# Surrogate-model predictions (not calculations)

ML-DFT-r2SCAN run on Pd₅Si (#63) finished: root mean square (RMS) electron velocity on the Fermi surface = 5.2 ×10⁵ m/s
ML-DFT-r2SCAN run on Sr₂Au₂CaMg (#166) finished: root mean square (RMS) electron velocity on the Fermi surface = 4.5 ×10⁵ m/s
ML-DFT-r2SCAN run on GaNiMg₁₄ (#187) finished: root mean square (RMS) electron velocity on the Fermi surface = 7.7 ×10⁵ m/s
ML-DFT-r2SCAN run on Pt₆Pd₂Ni (#12) finished: root mean square (RMS) electron velocity on the Fermi surface = 3.4 ×10⁵ m/s